# A fitted model's guesses for possibly hypothetical materials (not calculations)

Calculations on melt-quenched amorphous Ti₀.₃₈Hf₀.₂₃Si₀.₂La₀.₁₉O₁.₉ with ML-r2SCAN with HSE06's shift (remark: a learned potential made the glass; this method failed a lab check) yield an estimated Tauc bandgap E_g of 4.4 eV.

Calculations on melt-quenched amorphous W₀.₇₂Ba₀.₂₈O₂.₄₄ with ML-r2SCAN with HSE06's shift (remark: a learned potential made the glass; this method failed a lab check) yield an estimated Tauc bandgap E_g of 4.4 eV.

Calculations on amorphous Al47Si45Y8 oxide with ML-r2SCAN with HSE06's shift (remark: a learned potential made the glass; this method failed a lab check) yield an estimated Tauc bandgap E_g of 6.4 eV.

With ML-r2SCAN with HSE06's shift, we obtain for melt-quenched amorphous Bi₀.₄₉Zr₀.₂Y₀.₂₁B₀.₁O₁.₆ (remark: a learned potential made the glass; this method failed a lab check) an estimated Tauc bandgap E_g of 3.5 eV.

Calculations on melt-quenched amorphous lanthanum tungsten oxynitride (La₀.₆₆W₀.₃₄O₁.₃₄N₀.₄₄₇) with ML-r2SCAN with HSE06's shift (remark: a learned potential made the glass; this method failed a lab check) yield an estimated Tauc bandgap E_g of 3.6 eV.

Calculations on amorphous Zr51Ta49 oxide with ML-r2SCAN with HSE06's shift (remark: a learned potential made the glass; this method failed a lab check) yield an estimated Tauc bandgap E_g of 4.8 eV.

With ML-r2SCAN with HSE06's shift, we obtain for amorphous Ge22In8Se53Te17 (remark: a learned potential made the glass; this method failed a lab check) an estimated Tauc bandgap E_g of 1.2 eV.

With ML-r2SCAN with HSE06's shift, we obtain for melt-quenched amorphous Ta₀.₆Hf₀.₂₇Zn₀.₀₈Nb₀.₀₅O₂.₂₅ (remark: a learned potential made the glass; this method failed a lab check) an estimated Tauc bandgap E_g of 4.6 eV.

Calculations on melt-quenched amorphous hafnium silicon oxynitride (Hf₀.₈₉Si₀.₁₁O₁.₃₅₇N₀.₄₂₉) with ML-r2SCAN with HSE06's shift (remark: a learned potential made the glass; this method failed a lab check) yield an estimated Tauc bandgap E_g of 3.9 eV.

With ML-r2SCAN with HSE06's shift, we obtain for amorphous Ge45Sb29Se26 (remark: a learned potential made the glass; this method failed a lab check) an estimated Tauc bandgap E_g of 0.3 eV.

Calculations on melt-quenched amorphous Te₀.₆₂Se₀.₂₄Ti₀.₁₄ with ML-r2SCAN with HSE06's shift (remark: a learned potential made the glass; this method failed a lab check) yield an estimated Tauc bandgap E_g of 0.7 eV.

Calculations on amorphous Ni34Zr27Al21Si18 oxide with ML-r2SCAN with HSE06's shift (remark: a learned potential made the glass; this method failed a lab check) yield an estimated Tauc bandgap E_g of 5.0 eV.

With ML-r2SCAN with HSE06's shift, we obtain for amorphous Ge6Se67S27 (remark: a learned potential made the glass; this method failed a lab check) an estimated Tauc bandgap E_g of 1.7 eV.

With ML-r2SCAN with HSE06's shift, we obtain for melt-quenched amorphous Al₀.₄₆Y₀.₂₇Si₀.₂₇O₁.₆₄ (remark: a learned potential made the glass; this method failed a lab check) an estimated Tauc bandgap E_g of 6.2 eV.

With ML-r2SCAN with HSE06's shift, we obtain for melt-quenched amorphous Te₀.₉₁Sb₀.₀₉ (remark: a learned potential made the glass; this method failed a lab check) an estimated Tauc bandgap E_g of 0.5 eV.

Calculations on melt-quenched amorphous Se₀.₅₂Hf₀.₃₂Ga₀.₁₆ with ML-r2SCAN with HSE06's shift (remark: a learned potential made the glass; this method failed a lab check) yield an estimated Tauc bandgap E_g of 2.2 eV.

With ML-r2SCAN with HSE06's shift, we obtain for melt-quenched amorphous aluminum lanthanum hafnium oxynitride (Al₀.₄₃La₀.₃₄Hf₀.₂₃O₀.₆₉₃N₀.₆₁₅) (remark: a learned potential made the glass; this method failed a lab check) an estimated Tauc bandgap E_g of 3.6 eV.

With ML-r2SCAN with HSE06's shift, we obtain for amorphous Ni78Te15Ge7 oxide (remark: a learned potential made the glass; this method failed a lab check) an estimated Tauc bandgap E_g of 3.8 eV.

Calculations on melt-quenched amorphous Ta₀.₅₅Ti₀.₃₂Nb₀.₁₃O₂.₃₄ with ML-r2SCAN with HSE06's shift (remark: a learned potential made the glass; this method failed a lab check) yield an estimated Tauc bandgap E_g of 4.3 eV.

With ML-r2SCAN with HSE06's shift, we obtain for amorphous Si32Ti24Se37Te7 (remark: a learned potential made the glass; this method failed a lab check) an estimated Tauc bandgap E_g of 1.7 eV.

With ML-r2SCAN with HSE06's shift, we obtain for melt-quenched amorphous Hf₀.₇₁Y₀.₂₆Si₀.₀₃O₁.₈₇ (remark: a learned potential made the glass; this method failed a lab check) an estimated Tauc bandgap E_g of 5.5 eV.

With ML-r2SCAN with HSE06's shift, we obtain for melt-quenched amorphous Ti₀.₅₃Sb₀.₂Te₀.₁₄Se₀.₁₃ (remark: a learned potential made the glass; this method failed a lab check) an estimated Tauc bandgap E_g of 2.1 eV.

Calculations on melt-quenched amorphous Ta₀.₇₇Mg₀.₂₃O₂.₁₆ with ML-r2SCAN with HSE06's shift (remark: a learned potential made the glass; this method failed a lab check) yield an estimated Tauc bandgap E_g of 4.8 eV.

Calculations on amorphous Al46Si45P9 oxide with ML-r2SCAN with HSE06's shift (remark: a learned potential made the glass; this method failed a lab check) yield an estimated Tauc bandgap E_g of 6.5 eV.